A fitted model's guesses for real and hypothetical materials

Crystal & Space group & System & Method & Remark & Result \\
\hline
Mn2 Si3 Y1(130) slab & #63 & - & ML-PBEsol & - & electron work function 4.11 eV \\
Ca1 N2 Sn1 & #33 & - & ML-r2SCAN & - & κ$_{L}$ (avg., isotopically pure, 300 K, r2SCAN-BTE) 15.4 W/mK \\
KTaO3/Ba0.5Sr0.5Sn0.75Ge0.25O3 on SrZr0.25Sn0.75O3(001) & - & - & an ML model of a dielectric-dependent hybrid + spin-orbit coupling & this method failed a lab check & conduction band offset ΔE$_{c}$ (positive if lower in the first layer) -0.75 eV \\
amorphous Ta$_{2}$O$_{5}$-MgO-Nb$_{2}$O$_{5}$ (molar ratio 32.9:57.1:10) & - & - & ML-r2SCAN & a learned potential made the glass & ε$_{s}$ 16.5 \\
I4/m Ti$_{5}$Se$_{4}$(100) deposited on R3m InSe(0001) & - & - & ML-r²SCAN+rVV10 with HSE06 band edges & this method failed a lab check & Schottky barrier height for electrons -0.27 eV \\
amorphous Ta70Bi20Ni10 oxide & - & - & ML-r2SCAN & a learned potential made the glass & ε$_{s}$ 21.1 \\
Bi3AsSe3 & Pm-3m & - & ML-r²SCAN+rVV10 & - & E$_{f}$ -0.19 eV/atom \\
Ag2 Cd1 Se2 Si1 Te2 & #5 & Zn$_\text{i}$, in the growth that favours it most & ML-r²SCAN+rVV10 with HSE06 band edges & further charges may be stable & formation energy (E$_{F}$ = E$_{g}$/2) 2.07 eV \\
Bi(01$\bar{1}$2) contact to 1L antimonene & - & - & ML-r²SCAN+rVV10 with HSE06 band edges & this method failed a lab check & Schottky barrier height for electrons 0.72 eV \\
Tl7Ge2Pd12 & R32 & - & ML-PBEsol + spin-orbit coupling & - & intrinsic resistivity at 300 K 42.9 uOhm cm \\
In1 O8 Pa3 & #36 & - & ML-HSE06 & - & estimated electronic band gap 2.32 eV \\
ZnSe(001)/Hf$_{2}$Ga interface & - & - & ML-r2SCAN & - & specific interfacial energy 0.00 J m-2 \\
monolayer GaS on AuIn2(111) & - & - & ML-r²SCAN+rVV10 with HSE06 band edges & this method failed a lab check & Schottky barrier height for electrons 0.60 eV \\
BaMgIn2Ge & Imm2 & - & ML-r2SCAN & - & plasma energy 2.60 eV \\
Fe1 Li4 Nb1 O11 Si2 & #6 & - & an ML model of an optimally tuned hybrid with spin-orbit coupling & - & estimated electronic band gap 3.64 eV \\
Ag4 Ga4 Sr1 Zn16 & #194 & - & ML-r2SCAN & - & plasma energy 4.23 eV \\
B9 Ga5 O45 Sr15 Y6 & #206 & - & ML-HSE06 & - & ε$_{s}$ 12.8 \\
amorphous SiO$_{2}$-Al$_{2}$O$_{3}$-Y$_{2}$O$_{3}$-La$_{2}$O$_{3}$ (molar ratio 68.4:19.1:9.2:3.3) & - & - & an ML model of a learned potential & - & mass per unit volume 3.03 g/cc \\
amorphous Si$_{58}$Ge$_{24}$As$_{18}$ & - & - & ML-r2SCAN & a learned potential made the glass & ε$_{s}$ 15.9 \\
Cu1 K2 O7 P2 & #15 & - & ML-r2SCAN & - & bulk elastic modulus 38.9 GPa \\
Co1 Cr1 O4 & #148 & - & ML-r2SCAN & without LO-TO splitting & top zone-centre optical mode 955 1/cm \\
Ca$_{0.5}$Pb$_{0.5}$SnO$_{3}$/Na$_{0.5}$Ag$_{0.5}$TaO$_{3}$ on a (001) CaZrO$_{3}$ substrate & - & - & an ML model of a dielectric-dependent hybrid + spin-orbit coupling & this method failed a lab check & valence band offset ΔE$_{v}$ (positive if lower in the second layer) 0.28 eV \\
Bi3 Ce4 Te1 & #139 & - & ML-r2SCAN & - & intrinsic resistivity at 300 K 40.6 uOhm cm \\
Pm$\bar{3}$m FeRh(100) on a Cmc2$_{1}$ Ca$_{3}$Ti$_{2}$O$_{7}$(100) substrate & - & - & ML-r²SCAN+rVV10 & this method failed a lab check & separation work 1.66 J m-2 \\